Surrogate-model predictions

Formula; Method; Remark; Work of separation W_sep [J/m^2]
Pm-3m LaCd(110) on R-3m RbSmS2(10-14); ML-estimated r²SCAN+rVV10; this method failed a lab check: work of separation; 1.1
Zr (0001) on B-terminated ScB2 (0001); ML-estimated r²SCAN+rVV10; this method has passed no lab check, and failed one on pairs that react; 7.9